# Estimates from a network trained on simulations for materials that may not exist

Task: estimate the ML-r2SCAN result for Te0.98La0.02O1.45N0.36 glass (remark: a learned potential made the glass).
Answer: E_form -1.26 eV/atom

Q: What does ML-r2SCAN give for Sc2O3-SiO2-SrO glass (30.7 mol% Sc2O3 and 22.2 mol% SrO, balance SiO2) (remark: a learned potential made the glass)?
A: The E_form is -3.37 eV/atom.

Q: What does ML-r2SCAN give for amorphous Sr50Si43Ti7 oxide (remark: a learned potential made the glass)?
A: The E_form is -3.19 eV/atom.

Task: estimate the ML-r2SCAN+D3 result for S60Si31As9 glass (remark: a learned potential made the glass).
Answer: E_form -0.52 eV/atom

Q: What does ML-r2SCAN give for Si0.78La0.22O1.22N0.45 glass (remark: a learned potential made the glass)?
A: The E_form is -2.54 eV/atom.

Q: What does ML-r2SCAN give for Si0.53Y0.41Ti0.06O1.09N0.47 glass (remark: a learned potential made the glass)?
A: The E_form is -2.70 eV/atom.

Q: What does ML-r2SCAN give for La2O3-Al2O3-SiO2 glass (29.1 mol% SiO2 and 27.4 mol% Al2O3, balance La2O3) (remark: a learned potential made the glass)?
A: The E_form is -3.43 eV/atom.

Q: What does ML-r2SCAN give for amorphous Si53Al28Ta19 oxide (remark: a learned potential made the glass)?
A: The E_form is -2.95 eV/atom.

Task: estimate the ML-r2SCAN+D3 result for Ga64Te36 glass (remark: a learned potential made the glass).
Answer: E_form -0.28 eV/atom

Task: estimate the ML-r2SCAN result for SiO2-Ta2O5-MgO glass (23.5 mol% Ta2O5 and 12.3 mol% MgO, balance SiO2) (remark: a learned potential made the glass).
Answer: E_form -2.93 eV/atom

Q: What does ML-r2SCAN give for Al0.41Si0.28Sc0.15Sr0.16O1.1N0.31 glass (remark: a learned potential made the glass)?
A: The E_form is -2.75 eV/atom.

Q: What does ML-r2SCAN give for amorphous As48Al38Y14 oxynitride with 37% N (remark: a learned potential made the glass)?
A: The E_form is -2.01 eV/atom.